Surrogate-model predictions

estimated DFT-r2SCAN run on θ-Al₂O₃, interstitial Ag (Agᵢ) diffusion, q = 0 finished: migration barrier = 0.18 eV
surrogate DFT-r2SCAN run on TiO2 (P42/mnm), I migration by the interstitial mechanism, rutile, charge +1 finished: migration barrier = 1.11 eV
estimated DFT-r2SCAN run on GaN (P63mc), W migration by the vacancy mechanism, wurtzite, on Ga's site, paired with a vacancy of Ga, charge -2 finished: migration barrier = 2.76 eV
estimated DFT-r2SCAN run on zinc-blende AlAs, interstitial vanadium diffusion, q = +1 finished: migration barrier = 1.16 eV
ML-estimated DFT-HSE06 run on wurtzite ZnO, interstitial N (Nᵢ) diffusion, q = 0 finished: migration barrier = 1.8 eV
surrogate DFT-r2SCAN run on fcc Cu, Li–vacancy pair moving on the Cu sublattice finished: migration barrier = 0.69 eV
ML-DFT-r2SCAN run on SiC (F-43m), In migration by the vacancy mechanism, 3C, on C's site, paired with a vacancy of C, charge -2 finished: migration barrier = 5.16 eV
ML-estimated DFT-r2SCAN run on diamond-cubic Ge, Au–vacancy pair moving on the Ge sublattice, q = +1 finished: migration barrier = 0.92 eV